# Properties predicted by machine learning for known or invented materials (not simulated directly)

ML-DFT (r2SCAN) predicts that the neutral Mg vacancy (V_Mg) in cubic RuMgSr4 (F-43m, No. 216) (Mg-rich conditions) has a formation energy of 0.7 eV.